{"formula": "KTa₀.₇₅Nb₀.₂₅O₃/KTa₀.₂₅Sb₀.₇₅O₃ heterojunction, strained to LaInO₃ (001)", "xc": "an ML model of a dielectric-dependent hybrid + spin-orbit coupling", "remark": "this method failed a lab check", "CBO (KTa₀.₂₅Sb₀.₇₅O₃ relative to KTa₀.₇₅Nb₀.₂₅O₃) [eV]": -1.09}
{"formula": "Fe₃NiGe₃As₄", "sg": "Cmcm", "xc": "ML-r2SCAN, quasi-harmonic to first order", "αV/3 at 300 K (r2SCAN) [×10⁻⁶ K⁻¹]": 12.3}
{"formula": "MgSnP2", "sg": "I-42d", "case": "P on Mg's site", "xc": "ML-HSE", "remark": "further charges may be stable", "(0/-) level relative to the valence band maximum [eV]": 1.63}
{"formula": "melt-quenched amorphous As₀.₆₅Sb₀.₁₂Se₀.₂₃", "xc": "ML-r²SCAN", "remark": "a learned potential made the glass", "ε(0)": 18.5}
{"formula": "Sc₈CTe₃Se₃", "sg": "R3̄m", "xc": "ML-r²SCAN", "bulk elastic modulus [GPa]": 74}
{"formula": "melt-quenched amorphous Ge₀.₆₄Bi₀.₃₆O₁.₈₂", "xc": "ML-r2SCAN+rVV10", "remark": "a learned potential made the glass", "energy of formation from the elements [eV per atom]": -1.60}
{"formula": "Ca3Y on amorphous HfO2", "xc": "ML-r²SCAN", "remark": "a learned potential made the glass", "unrelaxed work of separation [J/m²]": 3.18}
{"formula": "VMo3S8", "sg": "P3m1", "xc": "ML-r²SCAN", "ħω_p (r²SCAN) [eV]": 0.79}
{"formula": "TlBi₃", "sg": "R3̄m", "xc": "ML-r2SCAN+rVV10", "predicted band gap [eV]": 0.00}
{"formula": "Cs₁₂Ag₅BiCuTa₅Sb₂₀Se₄", "sg": "F222", "xc": "ML-HSE", "predicted band gap [eV]": 1.17}
{"formula": "(0 0 1) Sr₅YO₆ surface", "sg": "C2/m", "xc": "ML-r²SCAN", "work function Φ [eV]": 3.12}
{"formula": "BaSr2GeO", "sg": "P4/mmm", "xc": "ML-r²SCAN", "resistivity ρ at 300 K [μΩ·cm]": 64}